Surrogate-model predictions

ML-estimated r²SCAN+rVV10 run on orthorhombic Ni2Ge(100) on top of tetragonal Nb5Te4(110) finished: work of separation = 1.72 J/m²
ML-estimated r²SCAN+rVV10 run on C40 TaGe2(0001) on top of fcc Pt(111) finished: work of separation = 4.49 J/m²
ML-estimated r²SCAN+rVV10 run on tetragonal Zr2Si(211) on top of tetragonal LaOF(101) (remark: this method failed a lab check: work of separation) finished: work of separation = 1.42 J/m²
ML-estimated r²SCAN+rVV10 run on Cu3Au(111) on a CrB-structured NbB(111) substrate (remark: this method has passed no lab check, and failed one on pairs that react) finished: work of separation = 3.34 J/m²
ML-estimated r²SCAN+rVV10 run on rhombohedral TlSbTe2(0001) on top of rhombohedral RbHoS2(10-14) finished: work of separation = 0.32 J/m²
ML-estimated r²SCAN+rVV10 run on tetragonal Ca2ZnN2(001) on top of tetragonal Cu2ZnGeS4(001) finished: work of separation = 1.27 J/m²
ML-estimated r²SCAN+rVV10 run on cubic ScS(100) on top of tetragonal BaTiO3(100) (remark: this method failed a lab check: work of separation) finished: work of separation = 1.49 J/m²
ML-estimated r²SCAN+rVV10 run on hexagonal Sc5Si3(10-10) on top of orthorhombic NiFe2O4(100) [spinel (110)] (remark: this method failed a lab check: work of separation) finished: work of separation = 3.59 J/m²
ML-estimated r²SCAN+rVV10 run on P63/mmc Dy(0001) on P4/nmm TaMoN(001) finished: work of separation = 2.63 J/m²
ML-estimated r²SCAN+rVV10 run on trigonal SiTe2(0001) on top of MAX-phase Ti2GaN(0001) finished: work of separation = 3.53 J/m²
ML-estimated r²SCAN+rVV10 run on P-62m SrAs(10-10) on Fm-3m CsF(100) finished: work of separation = 0.62 J/m²
ML-estimated r²SCAN+rVV10 run on P-4m2 HgCdTe2(100) [zincblende (110)] on Cmcm AgCuS(010) finished: work of separation = 0.54 J/m²